Estimates for ideal, clean interfaces

We ran ML-predicted r2SCAN+rVV10 on P-62m TaN(10-11) on C2/m Ni3Sn4(100) and found that its work of separation is 2.64 J/m².
We ran ML-predicted r2SCAN+rVV10 on the Gd2BiO2(001)/cubic HfO2(110) interface (remark: this method failed a lab check: work of separation) and found that its work of separation is 2.13 J/m².
We ran ML-predicted r2SCAN+rVV10 on the Nb5Si3(101)/Fe3Al2Si4(010) interface and found that its work of separation is 3.65 J/m².
We ran ML-predicted r2SCAN+rVV10 on the MgSiN2(100)–TiAl(101) interface (remark: this method failed its lab check) and found that its work of separation is 2.6 J/m².